Machine-learning estimates, not calculations

Arsenic substituting for oxygen next to nitrogen replacing an oxygen atom in α-quartz SiO2 was studied in ML-estimated HSE06 (remark: shallow levels aren't counted), where its E(-1/-2) − E_VBM equals 5.29 eV.

The H interstitial adjacent to interstitial Mn in o-HfO2 in Pca21 was studied in ML-HSE06 (remark: shallow levels aren't counted), where its transition level above valence band (+2/+1) equals 3.5 eV.

Ca in place of one B atom paired with N substituting for B in h-BN in P63/mmc was studied in ML-HSE06 (remark: shallow levels aren't counted), where its ε(0/-1) referenced to the valence band edge equals 3.23 eV.

The Be_Ti-Na_Ti pair in anatase TiO2 was studied in ML-predicted HSE06 (remark: shallow levels aren't counted), where its transition level for 0/-1 relative to the VBM equals 1.17 eV.

Within ML-HSE06, one Hf atom in place of a host Ca atom as a nearest neighbour of the B_Ca substitutional defect in fluorite CaF2 (remark: shallow levels aren't counted) is found to have a transition level above valence band (+3/+1) of 6.63 eV.

A complex of Zr at a Cd site and an extra, interstitial C atom in zinc-blende CdTe was studied in surrogate HSE06 (remark: shallow levels aren't counted), where its ε(+2/0) referenced to the valence band edge equals 1.32 eV.

Within ML-estimated HSE06, a complex of Al replacing a C atom and Mg at a Si site in 4H-SiC (remark: shallow levels aren't counted) is found to have a transition level above valence band (0/-1) of 1.45 eV.

Within ML-HSE06, a single Si atom replacing Sr directly beside the C-on-Sr substitution in tetragonal SrTiO3 in I4/mcm (remark: shallow levels aren't counted) is found to have a transition level for +2/0 relative to the VBM of 2.93 eV.

Within surrogate HSE06, a Bi atom occupying a C site beside an Al atom occupying a C site in diamond (remark: shallow levels aren't counted) is found to have a transition level above valence band (-1/-2) of 4.81 eV.

Within ML-predicted HSE06, the B_Zr-Cl_i pair in monoclinic ZrO2 in P21/c (remark: shallow levels aren't counted) is found to have a -1/-2 thermodynamic level (from VBM) of 3.88 eV.

Within ML-estimated HSE06, one Ge atom in place of a host W atom immediately neighbouring an empty W lattice site in 2H-WS2 in P63/mmc (remark: shallow levels aren't counted) is found to have a transition level above valence band (-1/-2) of 0.58 eV.

Within ML-HSE06, the C_N-Ca_Ga complex in α-GaN (remark: shallow levels aren't counted) is found to have a E(+4/+2) − E_VBM of 0.62 eV.